Machine-learning estimates, not calculations

{"compound": "metallic silver (Ag)", "system": "diffusion of Ag-site Au via Ag vacancies", "method": "ML-r2SCAN meta-GGA", "migration barrier [eV]": 0.7}
{"compound": "corundum aluminium oxide", "system": "diffusion of O-site Te via O vacancies, 2- charge state", "method": "ML-estimated r2SCAN meta-GGA", "migration barrier [eV]": 5.25}
{"compound": "monoclinic hafnium dioxide", "system": "diffusion of Hf-site Be via Hf vacancies, 6- charge state", "method": "surrogate r2SCAN meta-GGA", "migration barrier [eV]": 1.96}
{"compound": "GaSb", "space_group": "F-43m", "system": "Ni migration by the interstitial mechanism, zinc-blende, charge +1", "method": "ML-estimated r2SCAN meta-GGA", "migration barrier [eV]": 0.27}
{"compound": "zinc telluride (ZnTe)", "system": "interstitial Br (Br(i)) diffusion, 1+ charge state", "method": "ML-estimated r2SCAN meta-GGA", "migration barrier [eV]": 0.59}
{"compound": "ordered ferroelectric Hf0.5Zr0.5O2", "system": "interstitial As (As(i)) diffusion, 1+ charge state", "method": "ML-r2SCAN meta-GGA", "migration barrier [eV]": 1.29}
{"compound": "rutile tin(IV) oxide", "system": "interstitial K (K(i)) diffusion, 1+ charge state", "method": "estimated r2SCAN meta-GGA", "migration barrier [eV]": 0.42}
{"compound": "elemental silicon (Si)", "system": "interstitial Ta (Ta(i)) diffusion, 2+ charge state", "method": "surrogate HSE06 hybrid DFT", "migration barrier [eV]": 2.39}
{"compound": "garnet Y3Al5O12", "system": "interstitial S (S(i)) diffusion, neutral charge state", "method": "surrogate HSE06 hybrid DFT", "migration barrier [eV]": 0.92}
{"compound": "hexagonal lanthanum(III) oxide", "system": "interstitial Pd (Pd(i)) diffusion, 1+ charge state", "method": "surrogate HSE06 hybrid DFT", "migration barrier [eV]": 0.76}
{"compound": "β-gallia", "system": "interstitial Pt (Pt(i)) diffusion, 4+ charge state", "method": "ML-HSE06 hybrid DFT", "migration barrier [eV]": 1.62}
{"compound": "anatase titanium(IV) oxide", "system": "interstitial Bi (Bi(i)) diffusion, 1+ charge state", "method": "estimated r2SCAN meta-GGA", "migration barrier [eV]": 1.05}
{"compound": "CaF2", "space_group": "Fm-3m", "system": "Mo migration by the interstitial mechanism, fluorite-type, charge +2", "method": "ML-predicted r2SCAN meta-GGA", "migration barrier [eV]": 1.97}
{"compound": "bixbyite scandium(III) oxide", "system": "diffusion of Sc-site As via Sc vacancies, 1- charge state", "method": "surrogate r2SCAN meta-GGA", "migration barrier [eV]": 2.52}
{"compound": "BeO", "space_group": "P63mc", "system": "Ga migration by the vacancy mechanism, wurtzite, on Be's site, paired with a vacancy of Be, charge -1", "method": "ML-estimated r2SCAN meta-GGA", "migration barrier [eV]": 2.03}
{"compound": "3C-carborundum", "system": "diffusion of Si-site In via Si vacancies, 1- charge state", "method": "ML-estimated r2SCAN meta-GGA", "migration barrier [eV]": 4.86}
{"compound": "YOF", "space_group": "R-3m", "system": "Zr migration by the interstitial mechanism, rhombohedral, charge +4", "method": "ML-estimated r2SCAN meta-GGA", "migration barrier [eV]": 2.36}
{"compound": "WSe2", "space_group": "P63/mmc", "system": "Br migration by the interstitial mechanism, bulk 2H, charge +3", "method": "ML-HSE06 hybrid DFT", "migration barrier [eV]": 1.3}
{"compound": "zinc monoselenide (ZnSe)", "system": "diffusion of Se-site P via Se vacancies, 1+ charge state", "method": "ML-estimated r2SCAN meta-GGA", "migration barrier [eV]": 1.67}
{"compound": "wolfram (W)", "system": "diffusion of W-site N via W vacancies", "method": "ML-estimated r2SCAN meta-GGA", "migration barrier [eV]": 1.9}
{"compound": "diamond-cubic carbon", "system": "diffusion of C-site O via C vacancies, 2+ charge state", "method": "ML-r2SCAN meta-GGA", "migration barrier [eV]": 6.35}
{"compound": "germanium (Ge)", "system": "interstitial P (P(i)) diffusion, 1+ charge state", "method": "ML-predicted r2SCAN meta-GGA", "migration barrier [eV]": 0.47}
{"compound": "tetragonal tin(II) oxide", "system": "interstitial As (As(i)) diffusion, 1- charge state", "method": "estimated r2SCAN meta-GGA", "migration barrier [eV]": 0.96}
{"compound": "ZrO2", "space_group": "P21/c", "system": "I migration by the interstitial mechanism, monoclinic, charge +1", "method": "ML-r2SCAN meta-GGA", "migration barrier [eV]": 1.87}
{"compound": "zircon-type hafnium(IV) silicate", "system": "interstitial As (As(i)) diffusion, 1+ charge state", "method": "ML-estimated r2SCAN meta-GGA", "migration barrier [eV]": 0.69}
{"compound": "bixbyite yttrium(III) oxide", "system": "interstitial N (N(i)) diffusion, 3+ charge state", "method": "surrogate r2SCAN meta-GGA", "migration barrier [eV]": 1.02}
{"compound": "columbium (Nb)", "system": "diffusion of Nb-site Na via Nb vacancies", "method": "ML-predicted r2SCAN meta-GGA", "migration barrier [eV]": 1.13}
{"compound": "GeO2", "space_group": "P42/mnm", "system": "vanadium migration by the interstitial mechanism, rutile, charge +1", "method": "ML-estimated r2SCAN meta-GGA", "migration barrier [eV]": 1.04}
{"compound": "zinc-blende boron monoarsenide", "system": "interstitial Ni (Ni(i)) diffusion, 2+ charge state", "method": "ML-estimated HSE06 hybrid DFT", "migration barrier [eV]": 1.88}
{"compound": "zircon-type ZrSiO4", "system": "interstitial Fe (Fe(i)) diffusion, 2+ charge state", "method": "ML-predicted r2SCAN meta-GGA", "migration barrier [eV]": 0.42}
{"compound": "tetragonal strontium titanium oxide", "system": "diffusion of O-site Te via O vacancies, neutral charge state", "method": "ML-predicted r2SCAN meta-GGA", "migration barrier [eV]": 2.93}
{"compound": "magnesium monoxide (MgO)", "system": "interstitial Ag (Ag(i)) diffusion, 2+ charge state", "method": "ML-HSE06 hybrid DFT", "migration barrier [eV]": 0.96}